# Neural-network predictions

With ML-r2SCAN+U, we obtain for BiSrSi5P in P-1 (at 300 K) a lattice thermal conductivity (c) of 3.10 W/(m K).